* Ca₁₇O₂₇Sr₉Zn [R3m]: ML-r2SCAN static dielectric constant 18.2
* CaF₃K [P6̄c2]: ML-r2SCAN static dielectric constant 7.1
* Y3Fe2PO8 [P4332]: ML-r²SCAN+U and HSE06 static dielectric constant 18.1
* AlGe₃NaO₈ [P1̄]: ML-r2SCAN static dielectric constant 8.1
* CaFeOSe [Pnma]: ML-r²SCAN and HSE06 static dielectric constant 10.0
* C₁₈H₁₂ [P2₁/c]: ML-r2SCAN static dielectric constant 4.08
* CeHf₇O₁₆ [P1]: ML-r²SCAN0 static dielectric constant 20.4
* NaBTeO5 [C2/c]: ML-r²SCAN and HSE06 static dielectric constant 9.7
* Nb₃O₆Sc [R3̄c]: ML-r²SCANh static dielectric constant 14.2
* S₇Sn₂Sr₃ [Pbam]: ML-r²SCAN and HSE06 static dielectric constant 15.5
* Cs4K2Si3As6 [F-43m]: ML-r2SCAN static dielectric constant 10.2
* Ga₄O₁₈P₆ [C2]: ML-r²SCAN and r²SCAN+rVV10 static dielectric constant 9.3